Surrogate-model predictions

Ta substituting for Ga next to a Ni atom at an interstitial site in β-Ga2O3 was studied in surrogate HSE06 (remark: shallow levels aren't counted), where its charge transition level (+4/+3) below the conduction band minimum equals 2.3 eV.